Estimated by a model fitted to DFT

A Cu–H defect pair (Cu<sub>i</sub>–H<sub>i</sub>) in alpha-Al<sub>2</sub>O<sub>3</sub> (space group R-3c, No. 167) was studied in ML-HSE06 hybrid DFT (remark: shallow levels aren't counted), where its trap level E<sub>t</sub> − E<sub>v</sub> (2+/0) equals 4.87 eV.
Within surrogate HSE06 hybrid DFT, a Ni–Na defect pair (Ni<sub>Hf</sub>–Na<sub>i</sub>) in HfO<sub>2</sub> (space group Pca2<sub>1</sub>, No. 29) (remark: shallow levels aren't counted) is found to have a trap level E<sub>t</sub> − E<sub>v</sub> (0/-) of 1.42 eV.